Calculated results with some random noise added

{"formula": "monoclinic HfO2", "sg": "P21/c", "case": "Nb_Hf substitutional defect immediately neighbouring N on the O sublattice", "xc": "approximate HSE06", "binding energy (positive if they attract) (N_O(-1) + Nb_Hf(0) → N_O–Nb_Hf(-1)) [eV]": 0.27}
{"formula": "HfZrO4", "sg": "Pc", "case": "one La atom in place of a host Hf atom paired with the Y-on-Hf substitution at nearest-neighbour distance, an ordered alloy", "xc": "approximate HSE06", "reaction energy gain for La_Hf(-1) + Y_Hf(-1) → La_Hf–Y_Hf(-2) [eV]": -0.16}
{"formula": "4H-SiC", "sg": "P63mc", "case": "oxygen in place of one carbon atom paired with titanium substituting for silicon", "xc": "approximate HSE06", "E_B (neutral) [eV]": 1.43}
{"formula": "wurtzite GaN", "sg": "P63mc", "case": "nearest-neighbour pair of Sc on the Ga sublattice and an interstitial Ga atom", "xc": "approximate HSE06", "remark": "Sc_Ga–Ga_i(+3) has rearranged away from the named sites", "binding energy (positive if they attract) (Fermi level at the valence band's top) [eV]": 1.13}